{"formula": "NaLiYI8Br", "sg": "No. 15", "xc": "ML-r2SCAN+rVV10 shifted to the HSE06 gap", "Abbe number": 4.87}
{"formula": "Na3MgBr5", "sg": "No. 140", "xc": "ML-r2SCAN+rVV10 shifted to the HSE06 gap", "Abbe number": 34.9}
{"formula": "SrMoSe4", "sg": "No. 12", "xc": "ML-r2SCAN shifted to the HSE06 gap", "Abbe number": 5.96}
{"formula": "O16H17P", "sg": "No. 4", "xc": "ML-r2SCAN+rVV10 shifted to the HSE06 gap", "Abbe number": 92}
{"formula": "Na2FeGaF7", "sg": "No. 62", "xc": "ML-r2SCAN+U shifted to the HSE06 gap", "Abbe number": 74}
{"formula": "N2O2F2", "sg": "No. 7", "xc": "ML-r2SCAN+rVV10 shifted to the HSE06 gap", "Abbe number": 29.4}
{"formula": "K3Bi2PuS6", "sg": "No. 12", "xc": "ML-r2SCAN+rVV10 shifted to the HSE06 gap", "Abbe number": 17.9}
{"formula": "Ge(TeO3)2", "sg": "P3", "xc": "ML-r2SCAN shifted to the HSE06 gap", "Abbe number": 29.5}
{"formula": "Na2SrICl8", "sg": "No. 10", "xc": "ML-r2SCAN+rVV10 shifted to the HSE06 gap", "Abbe number": 7.5}
{"formula": "Na2GeCl6", "sg": "No. 225", "xc": "ML-r2SCAN+rVV10 shifted to the HSE06 gap", "Abbe number": 30.5}
{"formula": "Cs2CdP4O12", "sg": "No. 62", "xc": "ML-r2SCAN shifted to the HSE06 gap", "Abbe number": 77}
{"formula": "Ba2MnHfO6", "sg": "No. 225", "xc": "ML-r2SCAN+U shifted to the HSE06 gap", "Abbe number": 15.9}
{"formula": "CsTeOF5", "sg": "No. 1", "xc": "ML-r2SCAN shifted to the HSE06 gap", "Abbe number": 61.4}
{"formula": "KBa12Si4O18(SO4)2F", "sg": "No. 166", "xc": "ML-r2SCAN shifted to the HSE06 gap", "Abbe number": 54.3}
{"formula": "FrRbTl2Cl8", "sg": "No. 82", "xc": "ML-r2SCAN+rVV10 shifted to the HSE06 gap", "Abbe number": 20.0}
{"formula": "C20H12Cl2Ga2", "sg": "No. 2", "xc": "ML-r2SCAN+rVV10 shifted to the HSE06 gap", "Abbe number": 14.5}
{"formula": "MnNb4O12", "sg": "No. 5", "xc": "ML-r2SCAN+U shifted to the HSE06 gap", "Abbe number": 16.0}
{"formula": "K4Rb4Ti2Se7S", "sg": "P41", "xc": "ML-r2SCAN+rVV10 shifted to the HSE06 gap", "Abbe number": 8.6}
{"formula": "Bi3TiSbO9", "sg": "No. 4", "xc": "ML-r2SCAN shifted to the HSE06 gap+SOC", "Abbe number": 20.4}
{"formula": "Bi2CdO4", "sg": "No. 130", "xc": "ML-r2SCAN shifted to the HSE06 gap", "Abbe number": 17.8}
{"formula": "C8H7N3O3", "sg": "No. 9", "xc": "ML-r2SCAN+rVV10 shifted to the HSE06 gap", "Abbe number": 9.7}
{"formula": "Rb2AgPrF6", "sg": "No. 189", "xc": "ML-r2SCAN shifted to the HSE06 gap", "Abbe number": 76}
{"formula": "Cs2MnSiTe4", "sg": "No. 70", "xc": "ML-r2SCAN+rVV10 shifted to the HSE06 gap", "Abbe number": 8.3}
{"formula": "BYNO", "sg": "No. 201", "xc": "ML-r2SCAN shifted to the HSE06 gap", "Abbe number": 29.3}
{"formula": "Na2SrMgHgWO6", "sg": "No. 10", "xc": "ML-r2SCAN shifted to the HSE06 gap", "Abbe number": 10.8}
{"formula": "C2H10N2O6As2Zn2", "sg": "No. 14", "xc": "ML-r2SCAN+rVV10 shifted to the HSE06 gap", "Abbe number": 44.9}
{"formula": "KUO3F", "sg": "No. 11", "xc": "ML-r2SCAN shifted to the HSE06 gap", "Abbe number": 24.1}
{"formula": "RbCsTl2I4", "sg": "No. 10", "xc": "ML-r2SCAN+rVV10 shifted to the HSE06 gap", "Abbe number": 16.7}
{"formula": "Ge24H30N6O6S2", "sg": "No. 2", "xc": "ML-r2SCAN+rVV10 shifted to the HSE06 gap", "Abbe number": 11.0}
{"formula": "K2Ni3(SeO3)4", "sg": "P-1", "xc": "ML-r2SCAN shifted to the HSE06 gap", "Abbe number": 36.4}
{"formula": "BaCaBr2F2", "sg": "No. 129", "xc": "ML-r2SCAN shifted to the HSE06 gap", "Abbe number": 43.7}
{"formula": "Ga3AgAsPO10", "sg": "No. 51", "xc": "ML-r2SCAN shifted to the HSE06 gap+SOC", "Abbe number": 44.9}